Rough figures, taken from calculations and perturbed at random

With approximate DFT-HSE06, we obtain for the boron-gallium pair (B_Ga–Ga_i) in GaN (gallium mononitride) (remark: the host may rearrange around B_Ga–Ga_i(-1)) a (0/-) thermodynamic transition level above the valence band edge of 3.1 eV. Calculations on Mg on C's site next to Sn on C's site in C [Fd-3m] with approximate DFT-HSE06 yield a (2+/+) thermodynamic transition level above the valence band edge of -0.37 eV.